Please note that all values here are machine-learned estimates of the indicated method's results, not actual calculations or measurements. Some random noise has been added.

For a system consisting of one C atom in an interstitial position next to substitutional Br on the Ge site in germanium, the ML-estimated HSE06 binding energy (cost of moving the two defects far apart, all species neutral) is 2.32 eV.
The ML-estimated r2SCAN number for the relaxed work of separation of the Au(111)/RhSi(001) (FeSi structure) interface after the addition of S impurities at 3.7e14 cm⁻² (remark: not checked against measurements) is 0.5 J/m².
Next is the Nb_i defect at the YPb3/Ge(001) interface (remark: an idealized interface), where ML-estimated r2SCAN puts the interface segregation energy (lowest-energy interface site minus semiconductor bulk site) at -2.1 eV.
Using ML-estimated HSE06, we find that the neutral-pair binding energy for the nearest-neighbour pair of one Ga atom in place of a host Si atom and Se on the Ge sublattice in SiGe, ordered as zinc blende (the real alloy is random) is 2.0 eV.
For a system consisting of Mo(110) deposited over 5.9e14 atoms/cm² of N on ZrO2(101) (tetragonal zirconia structure) (remark: not checked against measurements), the ML-estimated r2SCAN work of separation (relaxed, with the impurity staying on whichever surface gives the lower energy) is 0.8 J/m2.
Our ML-estimated HSE06 estimate of the interstitial binding energy (relative to the existing neutral cluster and a distant neutral interstitial, positive if bound) for interstitial Ag held at a vacancy whose nearest neighbours include one As in silicon is about 4.4 eV.
Entry for the 1NN complex of a single Ag interstitial with substitutional S on the O site in ZnO (remark: all defects neutral): ML-estimated HSE06 binding energy = 0.0 eV.
According to ML-estimated r2SCAN, the segregation energy per dopant atom for one Ga atom in place of a host Ge atom at the plane of contact between amorphous Ga2O3 and Ge(001) (remark: an idealized interface; a learned potential made the glass) equals about -0.1 eV.
Result for the Co interstitial placed at the Hf2Si (CuAl2 type)-on-SiGe(001) interface (remark: an idealized interface), ML-estimated r2SCAN level, segregation energy (energy change on moving the dopant from inside the semiconductor to its most stable interface site): -2.9 eV.
For the association energy (energy released on pairing, with all species neutral) for a defect pair in GeO2 (P42/mnm) with S occupying one O site next to a single B atom replacing Ge, the ML-estimated HSE06 value is 2.1 eV.
The ML-estimated r2SCAN number for the dopant segregation energy of substitutional Sb on the Si site in the interfacial region of W/Si(001) (remark: an idealized interface) is -0.7 eV.
Result for NiSi(011) (MnP structure) coated with In(101), with Cl at an areal density of 3.0 nm^-2 at the boundary (remark: not checked against measurements), ML-estimated r2SCAN level, relaxed separation work (lower of the values for leaving the impurity on the film or on the substrate): about 0.8 J/m2.
For the relaxed work of separation (cost per unit area of detaching the film, with the impurity on the more favourable face) of the interface between Cu(111) and corundum-type In2O3(01-12) containing 1.3e15 F atoms per square centimetre (remark: this method failed a lab check: a work of adhesion's change between two substrates), ML-estimated r2SCAN+rVV10 yields about 1.18 J/m2.
For a system consisting of a pair of adjacent defects in tetragonal SrTiO3 comprising a single Ta atom replacing Sr and the C_i defect, the ML-estimated HSE06 pair binding energy (energy of the isolated neutral defects minus that of the neutral pair) is 4.26 eV.
